Calculated results with some random noise added

According to approximate HSE06, the V_Hf-H_i pair in monoclinic HfO2 in P21/c (remark: the host may rearrange around v_Hf–H_i(-5); v_Hf–H_i(-5) may not be converged; v_Hf(-4) may not be converged) has a charge-conserving binding energy for v_Hf(-4) + H_i(-1) → v_Hf–H_i(-5) of -0.27 eV. According to approximate HSE06, the O interstitial immediately neighbouring Te on the Si sublattice in diamond cubic Si in Fd-3m has a binding energy (positive if they attract) (Te_Si(+1) + O_i(0) → Te_Si–O_i(+1)) of 0.07 eV. According to approximate r2SCAN, Sn_i in the +4 charge state in bixbyite Y2O3 has a rate-limiting migration barrier (in all three dimensions) of 1.85 eV. At the approximate r2SCAN level, interstitially diffusing N in the 0 charge state in InP (zinc-blende, unpaired electrons: 1) (remark: In r2SCAN, at the highest saddle, a mostly filled level lies 0.20 eV above the host's conduction edge, so with that method's gap the defect may not hold this charge there) shows a rate-limiting migration barrier (in all three dimensions) of 1.49 eV. At the approximate HSE06 level, the Zr_Al-V_N complex in wurtzite AlN shows a fixed-charge binding energy for Zr_Al(-1) + v_N(-1) → Zr_Al–v_N(-2) of 3.98 eV. At the approximate HSE06 level, the In_Ga-S_As pair in zinc-blende GaAs in F-43m shows a E_B (neutral) of 0.56 eV. According to approximate HSE06, a complex of N in place of one O atom and a F atom at an interstitial site in bixbyite In2O3 (remark: N_O–F_i can rearrange into a lower defect; F_i can rearrange into a lower defect) has a binding energy (positive if they attract) (N_O(0) + F_i(-1) → N_O–F_i(-1)) of -0.1 eV. At the approximate HSE06 level, Ga on Al's site next to La on Al's site in α-Al2O3 shows a complex binding energy, Ga_Al(0) + La_Al(0) → Ga_Al–La_Al(0) of 0.28 eV.